These calculated values have been blurred a little, so none is exact.

For a-Ti$_{0.50}$Si$_{0.50}$/Si (wide contact sample 1, dopant: Sb_Si, plane 5, site 8, NN: 4 Si), we find the approximate r2SCAN (Ansatz, on VASP's structure, k points: 3, spin orbit: False) segregation energy from the bulk to be about -0.15 eV.
Within approximate HSE06+SOC, the segregation energy from the bulk for Al for Ge in plane 1 (site 4, with 2 Ni and 2 Ge as neighbours) at a contact of amorphous Ni0.50Ge0.50 on Ge, sample 3 comes to about -0.3 eV.
We report the approximate r2SCAN (VASP, relaxed) segregation energy from the bulk for C replacing Ge on the amorphous side of the Ti$_{0.50}$(Si,Ge)0.50/Si$_{0.5}$Ge$_{0.5}$ contact (site 24 of wide sample 6, 7-fold Ti coordination) as about -0.35 eV.
For Al substituting for Ge in plane 3 at the interface of amorphous Ti$_{0.33}$(Si,Ge)0.67 on Si$_{0.5}$Ge$_{0.5}$ (site 4, with 1 Ti, 1 Ge and 3 Si neighbors, sample 4), we find the approximate HSE06+SOC segregation energy from the bulk to be -0.8 eV.
The table lists the approximate r2SCAN (Ansatz, unrelaxed) segregation energy from the bulk for Al_Si at the a-Ti$_{0.50}$(Si,Ge)0.50/Si$_{0.5}$Ge$_{0.5}$ contact (sample 11, plane 2, site 2, neighbours: 3 Ge, 1 Si) as -0.26 eV.
The value we adopt for the approximate r2SCAN (Ansatz, unrelaxed) segregation energy from the bulk of Al for Ge in plane 1 (site 3, with 2 Ti, 1 Ge and 2 Si as neighbours) at a contact of amorphous Ti0.33(Si,Ge)0.67 on Si0.5Ge0.5, sample 3 is -0.19 eV.
Property: segregation energy from the bulk; system: substitutional Ga on Ge site 5 of plane 2, with 3 Ge and 1 Si nearest neighbors, in wide sample 9 of an amorphous Ti$_{0.50}$(Si,Ge)0.50 contact to Si$_{0.5}$Ge$_{0.5}$; approximate r2SCAN (VASP, relaxed) value: about -0.11 eV.
The predicted segregation energy from the bulk for Sn for Si in plane 3 (site 1, with 4 Si as neighbours) at a contact of amorphous Ti0.50Si0.50 on Si, sample 14 (remark: the film changed), using approximate HSE06+SOC, is about -0.1 eV.
Result for the Sb-on-Si defect in atomic layer 2 (site 2, next to 4 Si atoms) of the Si/amorphous Ti$_{0.50}$Si$_{0.50}$ junction, sample 10, approximate r2SCAN (VASP, relaxed, force limit: 0.01, spin orbit: False) level, segregation energy from the bulk: about -0.38 eV.
Next is In for Si in plane 3 (site 1, with 4 Si as neighbours) at a contact of amorphous Ti0.33Si0.67 on Si, sample 4, where approximate HSE06+SOC puts the segregation energy from the bulk at -0.22 eV.
Question: For the In-on-Si defect in atomic layer 2 (site 4, next to 4 Si atoms) of the Si/amorphous Mo$_{0.33}$Si$_{0.67}$ junction, sample 2, what is the segregation energy from the bulk in approximate HSE06 (VASP, unrelaxed)? Answer: -1.1 eV.
For the Al-on-Si defect in atomic layer 3 (site 1, next to 4 Si atoms) of the Si/amorphous Ti$_{0.50}$Si$_{0.50}$ junction, sample 11, we find the approximate r2SCAN (VASP, unrelaxed, k points: 4) segregation energy from the bulk to be about -0.58 eV.
Going by approximate r2SCAN (Ansatz, unrelaxed), the segregation energy from the bulk for boron replacing silicon at site 4 (surrounded by 1 Ti and 4 Si) in atomic plane 2 of sample 7 of an amorphous Ti$_{0.50}$Si$_{0.50}$ contact on silicon should be about -0.4 eV.
The segregation energy from the bulk that approximate r2SCAN (VASP, relaxed) assigns to As_Si at the a-Ti$_{0.33}$(Si,Ge)0.67/Si$_{0.5}$Ge$_{0.5}$ contact (sample 3, plane 1, site 1, neighbours: 1 Ge, 3 Si) is -0.58 eV.
In this work, the segregation energy from the bulk for C at void site 1 (no neighbors) in the film of an a-Ti$_{0.33}$Si$_{0.67}$/Si contact (sample 4) at the approximate r2SCAN (VASP, relaxed, force limit: 0.01) level is about -0.1 eV.
When As_Si at the a-Ti$_{0.50}$(Si,Ge)0.50/Si$_{0.5}$Ge$_{0.5}$ contact (sample 12, plane 3, site 2, neighbours: 2 Ge, 2 Si) is treated with approximate r2SCAN (VASP, relaxed), the segregation energy from the bulk is about -0.91 eV.
According to approximate r2SCAN (VASP, relaxed), the segregation energy from the bulk for the P-on-Si defect in atomic layer 4 (site 1, next to 4 Si atoms) of the Si/amorphous Pt$_{0.50}$Si$_{0.50}$ junction, sample 3 equals -0.7 eV.
Using approximate r2SCAN (VASP, relaxed), we find that the segregation energy from the bulk for P for Si in the film (site 3, with 5 Ti and 2 Ge as neighbours) at a contact of amorphous Ti0.62(Si,Ge)0.38 on Si0.5Ge0.5, sample 1 is about -1.31 eV.
